Estimates for ideal, clean interfaces

1. AgMg(110)/C40-type VSi2(0001): ML-r2SCAN+rVV10 (remark: this method has passed no lab check, and failed one on pairs that react) work of separation 2.14 J/m²
2. Mg(0001)/orthorhombic perovskite-type SrHfO3(001): ML-r2SCAN+rVV10 (remark: this method failed a lab check: a work of adhesion's change between two substrates) work of separation 0.93 J/m²
3. LaGa2(0001) deposited on CoGa3(111): ML-r2SCAN+rVV10 work of separation 2.58 J/m²
4. Pd(111)/SiO2(0001) (quartz type): ML-r2SCAN+rVV10 (remark: this method failed a lab check: a work of adhesion's change between two substrates) work of separation 0.42 J/m²
5. PbI2(0001) [4H polytype] deposited on InSe(0001) (P-6m2): ML-r2SCAN+rVV10 work of separation 0.16 J/m²
6. Fm-3m Pt(111) on I4/mmm In(101): ML-r2SCAN+rVV10 work of separation 3.21 J/m²
7. NbAu2(11-20) deposited on hexagonal Si3N4(10-10): ML-r2SCAN+rVV10 (remark: this method failed a lab check: work of separation) work of separation 2.77 J/m²
8. ThN(100) deposited on Ru5Si3(100): ML-r2SCAN+rVV10 work of separation 3.54 J/m²
9. TiSe(10-10) deposited on hexagonal Co(10-11): ML-r2SCAN+rVV10 work of separation 2.83 J/m²
10. P-3m1 HfTe2(0001) on Imm2 Cu2SnTe3(010): ML-r2SCAN+rVV10 work of separation 0.24 J/m²
11. CuPd(110) on Mg-ended KMgF3(001) (cubic perovskite structure): ML-r2SCAN+rVV10 (remark: this method failed a lab check: a work of adhesion's change between two substrates) work of separation 0.6 J/m²
12. HoTe(100) deposited on ferroelectric orthorhombic HfO2(110): ML-r2SCAN+rVV10 (remark: this method failed a lab check: work of separation) work of separation 1.28 J/m²